Rough figures, taken from calculations and perturbed at random

4H-SiC, C substituting for Si next to an O_i interstitial by approximate HSE06 (remark: C_Si–O_i(+3) can rearrange into a lower defect; the host may rearrange around C_Si–O_i(+3); C_Si–O_i can rearrange into a lower defect) -> complex binding energy with E_F at the valence band's top 2.4 eV